Estimates, from a fitted model

Columns: ML-estimated Debye temperature [kelvin]; ML-estimated average volume per atom [Å³]
S2Te is 180 26.2
TmNi0.68Si2.53Sn0.6 is 390 17.61
GeTe3Ir is 190 25.9
AgNi1.2Co0.05Sb is 240 16.70
LuVAu2 is 180 18.17
La10Si17 (Imm2) is 360 22.2
Re7P3 is 400 13.75
BAu2 is 190 14.01
PrCo4C3BrN3O3 is 300 15.55
YbP3 is 310 18.61
Pr0.98Sb0.81Te1.01Se0.2 is 220 29.4
EuNi13 is 400 12.16
Ta3Pd is 270 17.17
Fe6SiP5 is 590 11.84
Re7Tb3 is 230 18.46
Ti4W2O (Fd-3m) is 370 14.49
BaNi5Pt3 is 270 15.42
Mo3Re2B3 is 540 11.22
Co0.95Fe0.05 is 450 11.22
MgZrNi2Sb2 is 340 18.51
HfNbP is 380 16.65
Mg12V3CuS3O16 is 550 12.47
LaRu1.6Ir0.4 is 180 19.07
ScSbIr is 260 19.22
HfSiRh is 340 15.55
Mn0.25Cd0.75Se0.963 is 180 27.4
ErGa2Ru3 is 310 16.23
VCr4P is 560 11.99
Co2GeZr is 390 13.71
PSr2 is 230 33.8
Ir0.9Nb0.1 is 390 14.41
Na2CuS3 is 280 20.7